{"formula": "MoOF4", "sg": "P2_1/c", "xc": "ML-r2SCAN+rVV10", "vibrational Helmholtz free energy at 600 K [meV/atom]": -81}
{"formula": "Li3PO4(110)–V(110) interface", "xc": "ML-r2SCAN+rVV10", "remark": "this method failed a lab check", "equilibrium contact angle [°]": 137}
{"formula": "WP", "sg": "P-6m2", "xc": "ML-r²SCAN", "vibrational Helmholtz free energy at 200 K [meV/atom]": 35.8}
{"formula": "LaAlO3", "sg": "I4/mcm", "xc": "ML-r²SCAN", "Debye temperature from the mean lattice vibrational frequency [K]": 718}
{"formula": "TiMo3Ga2C2", "sg": "P3m1", "xc": "ML-r²SCAN", "Curie-Weiss temperature θCW [K]": 89}
{"formula": "V4ZnC2Bi", "sg": "P-6m2", "xc": "ML-r²SCAN", "universal elastic anisotropy (AU)": 0.193}
{"formula": "W2Co3Ga", "sg": "P4/mmm", "xc": "ML-r²SCAN", "imaginary part of the dielectric constant due to interband transitions at 0.75 eV": 35.9}
{"formula": "CoSbSe4", "sg": "C2/m", "xc": "ML-r2SCAN+rVV10", "vibrational Helmholtz free energy at 200 K [meV/atom]": 8.2}